About these data: all values are estimated by a machine-learned model of the named method and are neither calculated nor measured. Some random noise has been added.

The ML-DFT (r2SCAN) value of the segregation energy (final minus initial energy as the dopant leaves the semiconductor interior for the best interface site) for the a-PrYO3/Ge(001) interface with the Cu_i defect (remark: an idealized interface; a learned potential made the glass) is -1.2 eV.
The ML-DFT (r2SCAN) prediction for the interface segregation energy (referenced to the dopant inside the semiconductor, negative if the best interface site attracts it) of the Cl_i defect at the interface that Si(111) forms with Zn (hcp) (remark: an idealized interface) is -3.25 eV.
With ML-DFT (r2SCAN), the segregation energy (negative when the best interface site is more stable than a site inside the semiconductor) for substitutional carbon on the Si site at an interface site in the Er/SiGe(001) stack (remark: an idealized interface) is -1.3 eV.
For the segregation energy (best interface site versus semiconductor bulk, negative values favour pile-up) for the Se_Ge substitutional defect at the plane of contact between ZrGe and Ge(001) (remark: an idealized interface), the ML-DFT (r2SCAN) value is -2.8 eV.
Note that the ML-DFT (r2SCAN) dopant segregation energy (positive if the dopant prefers the semiconductor interior to every interface site) for the Pd_i defect where GdSi2 meets Si(110) (remark: an idealized interface) is -2.2 eV.
Going by ML-DFT (r2SCAN), the segregation energy per dopant atom for a substitutional indium atom at the interface of a-Ho2Si2O7 on Si(001) (remark: an idealized interface; a learned potential made the glass) should be about 0.08 eV.
Within ML-DFT (r2SCAN), the segregation energy (final minus initial energy as the dopant leaves the semiconductor interior for the best interface site) for the Er/Si(001) heterointerface hosting interstitial scandium (remark: an idealized interface) comes to -1.6 eV.
Evaluating the segregation energy (energy change on moving the dopant from inside the semiconductor to its most stable interface site) for interstitial nickel in the interfacial region of ErSi/Ge(001) (remark: an idealized interface) with ML-DFT (r2SCAN) gives about -0.8 eV.
At the ML-DFT (r2SCAN) level, the dopant segregation energy (positive if the dopant prefers the semiconductor interior to every interface site) for Sc5Si3 on Ge(001) with substitutional boron on the Ge site at the interface (remark: an idealized interface) is about -0.8 eV.
The ML-DFT (r2SCAN) value of the best-site segregation energy (interface minus semiconductor interior) for a substitutional magnesium atom placed at the Cr3Ge-on-Ge(111) interface (remark: an idealized interface) is -1.59 eV.
Here the dopant segregation energy (best interface site relative to the semiconductor interior, negative if the interface is preferred) for an extra aluminum atom between lattice sites at the plane of contact between Ru2Si and Ge(111) (remark: an idealized interface) is given by ML-DFT (r2SCAN) as -2.38 eV.
At the ML-DFT (r2SCAN) level, the segregation energy for HfRh on Si(111) with nitrogen substituting for Si at the interface (remark: an idealized interface) is about -2.1 eV.
ML-DFT (r2SCAN) | substitutional silicon on the Ge site at the interface of Sc5Pb3 on Ge(001) (remark: an idealized interface) | solute segregation energy (energy with the dopant at its preferred interface site less that with it in the semiconductor) | -0.2 eV
Turning to an extra oxygen atom between lattice sites at an interface site in the a-Lu2O3/Ge(001) stack (remark: an idealized interface; a learned potential made the glass), the ML-DFT (r2SCAN) dopant segregation energy (best interface site relative to the semiconductor interior, negative if the interface is preferred) amounts to -0.95 eV.
The ML-DFT (r2SCAN) value of the segregation energy (final minus initial energy as the dopant leaves the semiconductor interior for the best interface site) for the Hf5Ge3 (Mn5Si3 type)/Si(111) interface with the nickel interstitial (remark: an idealized interface) is -1.3 eV.
